Estimates for ideal, clean interfaces

When Fm-3m Ca(110) on top of Fd-3m TiW(110) [bcc (110)] is calculated with ML-predicted r2SCAN+rVV10, the work of separation is 1.9 J m⁻². When C2/c Cu6Sn5(110) on top of P63/mmc Mg(10-11) is calculated with ML-predicted r2SCAN+rVV10, the work of separation is 1.8 J m⁻². When CuAu(101) on a rutile-type IrO2(110) substrate is calculated with ML-predicted r2SCAN+rVV10 (remark: this method has passed no lab check, and failed one on pairs that react), the work of separation is 1.9 J m⁻². We ran ML-predicted r2SCAN+rVV10 on Pm-3m NbIr3(100) on top of P-3m1 Pr2O3(0001) (remark: this method failed a lab check: work of separation) and found that its work of separation is 2.1 J m⁻². When Pm-3m LaZn(110) on top of F-43m AlP(100) is calculated with ML-predicted r2SCAN+rVV10 (remark: this method failed a lab check: work of separation), the work of separation is 2.2 J m⁻². When P-3m1 ZrTe2(0001) on Pm-3n V3Ge(111) is calculated with ML-predicted r2SCAN+rVV10, the work of separation is 2.2 J m⁻². When Fd-3m YPt2(110) on top of Pm-3m LaAlO3(110) is calculated with ML-predicted r2SCAN+rVV10 (remark: this method failed a lab check: work of separation), the work of separation is 1.9 J m⁻². We ran ML-predicted r2SCAN+rVV10 on Cmmm Nb5B6(010) on P42/mnm NiF2(110) (remark: this method failed a lab check: work of separation) and found that its work of separation is 1.5 J m⁻². When Cd(0001) on a X2 oxyorthosilicate-type Y2SiO5(001) substrate is calculated with ML-predicted r2SCAN+rVV10 (remark: this method failed a lab check: a work of adhesion's change between two substrates), the work of separation is 0.6 J m⁻². When P63/mmc NbSe2(0001) on top of Pnma NiSi(111) is calculated with ML-predicted r2SCAN+rVV10, the work of separation is 1.5 J m⁻². We ran ML-predicted r2SCAN+rVV10 on P6422 TaSi2(0001) on top of Pm-3m LaCd(111) and found that its work of separation is 2.5 J m⁻². We ran ML-predicted r2SCAN+rVV10 on Pm-3m SrHg(110) on top of Pmmn RuB2(001) and found that its work of separation is 2.2 J m⁻². When Fm-3m Rb2SnCl6(110) on top of R-3c AlF3(11-20) is calculated with ML-predicted r2SCAN+rVV10, the work of separation is 0.6 J m⁻². When Pnma Sr3SiO(010) on top of Fm-3m CaTe(100) is calculated with ML-predicted r2SCAN+rVV10, the work of separation is 0.7 J m⁻². When Pm-3m ZrRu(100) on top of P4/nmm NdOCl(001) is calculated with ML-predicted r2SCAN+rVV10 (remark: this method failed a lab check: work of separation), the work of separation is 0.9 J m⁻². We ran ML-predicted r2SCAN+rVV10 on Fm-3m Mg2Sn(110) on top of F-43m CdTe(110) and found that its work of separation is 1.1 J m⁻².